Machine-learning estimates, not calculations

According to surrogate r2SCAN+rVV10, CoSi2(110) on Rh2P(110) has a work of separation of 3.78 J/m². At the surrogate r2SCAN+rVV10 level, Cmcm HfTe5(010) on P-62m TaN(10-10) shows a work of separation of 1.36 J/m².